Estimates from a network trained on simulations for known or invented materials (not calculations)

ML-r2SCAN+rVV10 run on amorphous Zn–Ga–In–O (37.5 at.% Zn, 6.7 at.% Ga, 3.3 at.% In and 52.5 at.% O) (remark: a learned potential made the glass) finished: formation energy = -1.63 eV atom⁻¹
ML-r2SCAN+rVV10 run on amorphous La45Ni45Zr10 oxide (remark: a learned potential made the glass) finished: formation energy = -2.92 eV atom⁻¹
ML-r2SCAN+rVV10 run on amorphous Sn–Mg–Zn–O (17.7 at.% Sn, 11.9 at.% Mg, 11.5 at.% Zn and 58.8 at.% O) (remark: a learned potential made the glass) finished: formation energy = -2.00 eV atom⁻¹
ML-r2SCAN+rVV10 run on amorphous Ga11Ge4Te85 (remark: a learned potential made the glass) finished: formation energy = 0.00 eV atom⁻¹
ML-r2SCAN+rVV10 run on amorphous GaSiSbTe (atomic ratio Ga:Si:Sb:Te = 35:19:27:19) (remark: a learned potential made the glass) finished: formation energy = -0.01 eV atom⁻¹
ML-r2SCAN+rVV10 run on amorphous Ge11Bi72Se17 (remark: a learned potential made the glass) finished: formation energy = -0.02 eV atom⁻¹
ML-r2SCAN+rVV10 run on amorphous Si–B–Al–O–N (26 at.% Si, 7 at.% B, 3.7 at.% Al, 53.8 at.% O and 9.5 at.% N) (remark: a learned potential made the glass) finished: formation energy = -2.57 eV atom⁻¹
ML-r2SCAN+rVV10 run on amorphous Y–Hf–La–Zr–O–N (28.1 at.% Y, 5.6 at.% Hf, 3.6 at.% La, 2.8 at.% Zr, 50.9 at.% O and 9 at.% N) (remark: a learned potential made the glass) finished: formation energy = -3.45 eV atom⁻¹
ML-r2SCAN+rVV10 run on amorphous Ga23S50Te27 (remark: a learned potential made the glass) finished: formation energy = -0.34 eV atom⁻¹
ML-r2SCAN+rVV10 run on amorphous Ge36Zn25Ga23La16 oxide (remark: a learned potential made the glass) finished: formation energy = -2.12 eV atom⁻¹
ML-DFT (r2SCAN) run on amorphous Si63Fe18Mo15B4 (remark: a learned potential made the glass) finished: formation energy = 0.02 eV atom⁻¹
ML-r2SCAN+rVV10 run on amorphous C60Si34B6 at 2.632 g/cm³ (remark: a learned potential made the glass) finished: formation energy = 0.40 eV atom⁻¹
ML-r2SCAN+rVV10 run on amorphous Hf58Ta23Si19 oxide (remark: a learned potential made the glass) finished: formation energy = -3.39 eV atom⁻¹
ML-r2SCAN+rVV10 run on amorphous Si–Al–O–N (33.7 at.% Si, 2.1 at.% Al, 51.3 at.% O and 12.8 at.% N) (remark: a learned potential made the glass) finished: formation energy = -2.51 eV atom⁻¹
ML-r2SCAN+rVV10 run on amorphous C93La7 at 3.021 g/cm³ (remark: a learned potential made the glass) finished: formation energy = 0.52 eV atom⁻¹
ML-r2SCAN+rVV10 run on amorphous Zr–Nb–La–O (14.5 at.% Zr, 10.2 at.% Nb, 8.3 at.% La and 67 at.% O) (remark: a learned potential made the glass) finished: formation energy = -3.46 eV atom⁻¹
ML-r2SCAN+rVV10 run on amorphous Pb–Ba–Bi–O (23.8 at.% Pb, 18.9 at.% Ba, 5.8 at.% Bi and 51.5 at.% O) (remark: a learned potential made the glass) finished: formation energy = -1.81 eV atom⁻¹
ML-r2SCAN+rVV10 run on amorphous Zn–Sn–In–O (28.8 at.% Zn, 10.5 at.% Sn, 4.4 at.% In and 56.3 at.% O) (remark: a learned potential made the glass) finished: formation energy = -1.64 eV atom⁻¹
ML-r2SCAN+rVV10 run on amorphous Zn–Y–La–O (27.3 at.% Zn, 11.4 at.% Y, 6.8 at.% La and 54.5 at.% O) (remark: a learned potential made the glass) finished: formation energy = -2.53 eV atom⁻¹
ML-r2SCAN+rVV10 run on amorphous Ga–Ti–Al–O (18 at.% Ga, 15.8 at.% Ti, 2.9 at.% Al and 63.2 at.% O) (remark: a learned potential made the glass) finished: formation energy = -2.71 eV atom⁻¹
ML-r2SCAN+rVV10 run on amorphous Si–B–Ge–O (23 at.% Si, 6.2 at.% B, 5.2 at.% Ge and 65.6 at.% O) (remark: a learned potential made the glass) finished: formation energy = -2.70 eV atom⁻¹
ML-r2SCAN+rVV10 run on amorphous AsSbTe (atomic ratio As:Sb:Te = 59:25:16) (remark: a learned potential made the glass) finished: formation energy = 0.10 eV atom⁻¹
ML-r2SCAN+rVV10 run on amorphous AlH (atomic ratio Al:H = 71:29, density 1.435 g/cm³) (remark: a learned potential made the glass) finished: formation energy = -0.01 eV atom⁻¹
ML-r2SCAN+rVV10 run on amorphous Zn–In–Ge–O (25.3 at.% Zn, 10.9 at.% In, 7.4 at.% Ge and 56.4 at.% O) (remark: a learned potential made the glass) finished: formation energy = -1.66 eV atom⁻¹
ML-r2SCAN+rVV10 run on amorphous C:H (94 at.% C and 6 at.% H, density 2.259 g/cm³) (remark: a learned potential made the glass) finished: formation energy = 0.54 eV atom⁻¹
ML-r2SCAN+rVV10 run on amorphous B–Y–Al–O (26 at.% B, 12.8 at.% Y, 1.2 at.% Al and 60 at.% O) (remark: a learned potential made the glass) finished: formation energy = -3.04 eV atom⁻¹
ML-r2SCAN+rVV10 run on amorphous SbTeS (atomic ratio Sb:Te:S = 31:65:4) (remark: a learned potential made the glass) finished: formation energy = 0.01 eV atom⁻¹
ML-r2SCAN+rVV10 run on amorphous Sn–Ti–O (20.7 at.% Sn, 12.7 at.% Ti and 66.7 at.% O) (remark: a learned potential made the glass) finished: formation energy = -2.34 eV atom⁻¹
ML-r2SCAN+rVV10 run on amorphous Zr–Ge–Sr–O (29 at.% Zr, 2.7 at.% Ge, 2.4 at.% Sr and 65.9 at.% O) (remark: a learned potential made the glass) finished: formation energy = -3.50 eV atom⁻¹
ML-r2SCAN+rVV10 run on amorphous Al38S29Si33 (remark: a learned potential made the glass) finished: formation energy = -0.51 eV atom⁻¹
ML-r2SCAN+rVV10 run on amorphous ZrNbAsSe (atomic ratio Zr:Nb:As:Se = 28:6:30:36) (remark: a learned potential made the glass) finished: formation energy = -0.91 eV atom⁻¹
ML-r2SCAN+rVV10 run on amorphous GeAsP (atomic ratio Ge:As:P = 12:62:26) (remark: a learned potential made the glass) finished: formation energy = 0.09 eV atom⁻¹